Predictions of a model fitted to DFT for materials that may not exist (not simulated directly):

| compound | space group | case | functional | migration barrier [eV] |
|---|---|---|---|---|
| Ba3Bi6MgSe13 | No. 11 | vacancy-mediated bismuth self-diffusion, ion charge: 1, path: the easiest | ML-HSE06 on a learned potential's paths | 1.1 |
| BiNbO4 | No. 15 | vacancy-mediated bismuth self-diffusion, ion charge: 3, path: the easiest | ML-HSE06 on a learned potential's paths | 2.3 |
| BiGaO3 | No. 33 | vacancy-mediated oxygen self-diffusion, ion charge: -2, path: the easiest | ML-HSE06 on a learned potential's paths | 0.5 |
| ZnCo4S8 | No. 216 | vacancy-mediated zinc self-diffusion, path: the easiest | ML-r2SCAN on a learned potential's paths | 1.2 |
| Y2Mn2O7 | No. 227 | interstitial yttrium diffusion, ion charge: 3, path: the easiest | ML-r2SCAN+U on a learned potential's paths | 3.5 |
| CaRu2Sb2 | No. 139 | vacancy-mediated calcium self-diffusion, path: the easiest | ML-r2SCAN on a learned potential's paths | 2.3 |
| Cd2Si3O8 | P4332 | O migration by the vacancy mechanism, charge: -2, path: the easiest | ML-HSE06 on a learned potential's paths | 0.9 |
| Ca2AuAs | No. 11 | vacancy-mediated gold self-diffusion, ion charge: 2, path: the easiest | ML-r2SCAN+rVV10 on a learned potential's paths | 1.2 |
| Ru21Al2B6 | Fm-3m | Ru migration by the vacancy mechanism, path: the easiest | ML-r2SCAN on a learned potential's paths | 2.2 |
| RaNb(PO4)2 | No. 12 | interstitial radium diffusion, ion charge: 2, path: the easiest | ML-r2SCAN on a learned potential's paths | 1.6 |
| Y2RhSi2 | No. 127 | interstitial rhodium diffusion, path: the easiest | ML-r2SCAN on a learned potential's paths | 0.7 |
| ordered In0.75Al0.25Sb | No. 215 | vacancy-mediated antimony self-diffusion, ion charge: -3, path: the easiest | ML-r2SCAN+rVV10 on a learned potential's paths | 1.7 |
| BaMg3O4 | Pmmn | Ba migration by the vacancy mechanism, charge: 3, path: the easiest | ML-HSE06 on a learned potential's paths | 1.5 |
| gamma-Ca2GeO4 | - | vacancy-mediated calcium self-diffusion, ion charge: 2, path: the easiest | ML-HSE06 on a learned potential's paths | 0.9 |
| SbPb3 | P-4m2 | Pb migration by the vacancy mechanism, path: the easiest | ML-r2SCAN on a learned potential's paths | 0.3 |
| K2ReBr4F2 | No. 12 | vacancy-mediated fluorine self-diffusion, ion charge: -1, path: the easiest | ML-HSE06 on a learned potential's paths | 0.5 |
| As2Te3 | R-3m | Te migration by the vacancy mechanism, charge: -2, path: the easiest | ML-r2SCAN+rVV10 on a learned potential's paths | 0.7 |
| Sr3PrRhO6 | No. 167 | interstitial strontium diffusion, ion charge: 2, path: the easiest | ML-HSE06 on a learned potential's paths | 0.3 |
| MnFe5B3 | No. 2 | vacancy-mediated iron self-diffusion, path: the easiest | ML-r2SCAN on a learned potential's paths | 1.7 |
| Mn4OCl6 | No. 186 | interstitial manganese diffusion, ion charge: 2, path: the easiest | ML-r2SCAN+rVV10 on a learned potential's paths | 1.3 |
| Ca3MgIn | Cmcm | Ca migration by the interstitial mechanism, path: the easiest | ML-r2SCAN on a learned potential's paths | 0.1 |
| Ra3Sr3Si2O2 | No. 74 | interstitial strontium diffusion, ion charge: 2, path: the easiest | ML-HSE06 on a learned potential's paths | 0.4 |
| ZnSeO3 | Pnma | Zn migration by the vacancy mechanism, charge: 2, path: the easiest | ML-HSE06 on a learned potential's paths | 1.3 |
| NaAlO2 | No. 194 | vacancy-mediated oxygen self-diffusion, ion charge: 2, path: the easiest | ML-HSE06 on a learned potential's paths | 1.4 |